Machine-learning estimates, not calculations

low quartz (SiO2), Ca occupying one Si site immediately neighbouring the C_Si substitutional defect by ML-estimated HSE06 (remark: shallow levels aren't counted) => transition level below conduction band (+2/+1) 7.34 eV
monoclinic Ga2O3, nearest-neighbour pair of W occupying one Ga site and Y at a site normally held by Ga by ML-HSE06 (remark: shallow levels aren't counted) => +1/0 transition level relative to the CBM (downward) 0.65 eV
ZrSiO4 (space group I41/amd), nearest-neighbor pair of an O vacancy and an As_O substitution by ML-HSE06 (remark: shallow levels aren't counted) => transition level below conduction band (+1/-1) 2.39 eV
silicon, one Fe atom in an interstitial position adjacent to one Mn atom in an interstitial position by surrogate HSE06 (remark: shallow levels aren't counted) => transition level below conduction band (+2/+1) 0.8 eV
bixbyite In2O3 (space group Ia-3), F_i interstitial beside S on the O site by ML-estimated HSE06 (remark: shallow levels aren't counted) => charge transition level (+1/-1) below the conduction band minimum 0.53 eV
Hf0.5Zr0.5O2 in hafnia's polar orthorhombic form, with Hf and Zr in alternate (001) planes, 1NN complex of the Al_Hf substitutional defect with one Fe atom in place of a host Hf atom by ML-estimated HSE06 (remark: shallow levels aren't counted) => +2/+1 transition level relative to the CBM (downward) 5.18 eV
4H-SiC (space group P63mc), Bi on Si's site next to interstitial Co by ML-predicted HSE06 (remark: shallow levels aren't counted) => 0/-1 thermodynamic level below the CBM 0.27 eV
hexagonal GeO2, complex of a V_O vacancy and a sodium atom at an interstitial site by ML-HSE06 (remark: shallow levels aren't counted) => distance of the +3/+1 level below the conduction band 3.49 eV
m-HfO2, complex of Ba on the Hf site and interstitial Na by estimated HSE06 (remark: shallow levels aren't counted) => transition level below conduction band (+1/-1) 4.3 eV
2H-WS2 (space group P63/mmc), Nb on W's site next to interstitial vanadium (V, which isn't a vacancy) by estimated hybrid DFT (HSE06) (remark: shallow levels aren't counted) => donor ionization energy (+/0) 0.4 eV
h-BN (space group P63/mmc), interstitial H next to interstitial Ni by estimated HSE06 (remark: shallow levels aren't counted) => transition level below conduction band (0/-1) 1.42 eV
β-Si3N4, Hf_Si-Li_Si complex by ML-predicted HSE06 (remark: shallow levels aren't counted) => distance of the -1/-2 level below the conduction band 3.61 eV
rutile TiO2 (space group P42/mnm), one K atom in an interstitial position and Mn substituting for Ti on neighbouring sites by ML-predicted HSE06 (remark: shallow levels aren't counted) => +3/+2 transition level relative to the CBM (downward) 3.07 eV
sapphire (Al2O3), nearest-neighbour configuration of the Mo-on-Al substitution and Na substituting for Al by ML-HSE06 (remark: shallow levels aren't counted) => +1/0 level below the conduction band minimum 5.54 eV
wurtzite GaN (space group P63mc), interstitial Cl next to interstitial Ga by estimated HSE06 (remark: shallow levels aren't counted) => ε(+3/+2) measured down from the conduction band edge 2.17 eV
zinc-blende ZnSe, single F atom replacing Se directly beside substitutional Ca on the Zn site by ML-estimated HSE06 (remark: shallow levels aren't counted) => ε(+1/-1) measured down from the conduction band edge 0.2 eV